A fitted model's guesses for real and hypothetical materials

Rb8Co3O8 (F-43m), (311) surface, from the bulk band edges by ML-hybrid DFT (HSE06) → valence band maximum below the vacuum level 3.35 eV
monoclinic BaIn2As2 (P2/m), (1 0 0) facet, from the bulk band edges by ML-hybrid DFT (HSE06) → valence band maximum below the vacuum level 3.63 eV
orthorhombic CaLaMg2PSe7 (Immm), (0 1 0) facet, from the bulk band edges by ML-hybrid DFT (HSE06) → valence band maximum below the vacuum level 5.89 eV
trigonal InVO4 (P-3m1), (10-12) facet, from the bulk band edges by ML-r2SCAN+U → valence band maximum below the vacuum level 8.32 eV
orthorhombic CuMoO4 (Pnma), (1 0 0) facet, from the bulk band edges by ML-r2SCAN+U → valence band maximum below the vacuum level 7.95 eV
UAl2O6 (C2/c), (11-1) surface, from the bulk band edges by ML-hybrid DFT (HSE06) → valence band maximum below the vacuum level 8.83 eV
tetragonal N2MoO6 (P42/mnm), (1 0 1) facet, from the bulk band edges by ML-DFT (r2SCAN) → valence band maximum below the vacuum level 7.17 eV
rhombohedral BaCoP2O7 (R-3m), (01-15) facet, from the bulk band edges by ML-r2SCAN+U → valence band maximum below the vacuum level 6.95 eV
triclinic C5H13N3O4S (P-1), (0 1 1) facet, from the bulk band edges by ML-hybrid DFT (HSE06) → valence band maximum below the vacuum level 6.39 eV
orthorhombic InO (Pnnm), (0 0 1) facet, from the bulk band edges by ML-hybrid DFT (HSE06) → valence band maximum below the vacuum level 5.98 eV
orthorhombic Mg2YTaO6 (Cmc21), (1 1 0) facet, from the bulk band edges by ML-hybrid DFT (HSE06) → valence band maximum below the vacuum level 7.10 eV
cubic antiperovskite Ba3AsN, (2 1 0) facet, from the bulk band edges by ML-hybrid DFT (HSE06) → valence band maximum below the vacuum level 2.25 eV